Estimates, from a fitted model

For each compound: ML-estimated E_g [eV]; ML-estimated melting point T_m [K]; ML-estimated compression modulus [GPa]; ML-estimated highest phonon frequency [cm⁻¹]; ML-estimated atomic volume Ω [Å^3]
Zn0.83Cd0.17S: 3.3 1704 73 343 21
hexagonal Zn0.99Ni0.01S (P63mc, no. 186): 3.7 1914 77 332 19.8
cubic Al0.99Ga0.01As (F-43m, no. 216): 2.2 1907 74 376 23
GaRbTe3O8: 3.9 1056 33.8 800 16.8
Mg0.94Sn0.06Se0.8Te0.2: 2.9 1440 47.7 327 27
K1.6Tl0.4La2Sb2S9: 2.1 1082 30.4 381 26
HoP0.2N0.8: 1.3 2830 149 414 16.2
BiBeK: 0.54 1046 27.8 552 29
ScGaCuO4: 2.4 1753 158 716 11.0
Cu1.5Na0.5CdGeSe4: 1.5 1018 52 290 24
Ti0.973I0.027O2: 3.2 2016 202 834 10.9
TlSbTeS (R-3m): 0.56 828 31.0 217 29
AlCuF7LiTl: 3.8 1011 55 733 12.5
Sb0.2Ga0.71In0.29As0.8: 0.74 1155 66 257 25
AgTl2SeI7: 1.2 535 14.4 197 38
NiKI3: 1.5 842 16.0 218 34
FeSr2IO3: 2.0 1610 69 591 18.1
Gd2GeO5: 5.5 2097 102 820 14.1
Rb3SiS3: 3.7 1009 19.1 552 30
InHoBa2S5: 2.9 1612 52 366 26
Lu0.45Nd0.55VO4: 3.6 1998 126 901 13.8
Co2Os2O7 (Fd-3m): 0.28 1598 215 705 10.5
CaCe(AsO4)2: 3.1 1435 91 922 13.5
In4Ba5Te4O7: 1.9 1459 55 535 24
monoclinic Tl2LaF2Te7 (P21/c, no. 14): 0.9 861 30.7 258 30
Pb5O1.2S0.8I6: 2.1 768 19.0 377 34
Ca3H2S2O10: 7.4 1212 57 2361 12.1
Bi3CsO5: 2.7 1059 29.8 642 20
Rb0.5Na0.5InTe2O6: 4.0 1124 42.6 752 16.0
NdZnP0.96Ta0.04O: 1.9 1913 102 471 17.7
orthorhombic VYSe2S8 (Aem2, no. 39): 1.4 767 20.4 514 23
CsPbBr2.9Cl0.1: 2.4 796 15.5 139 39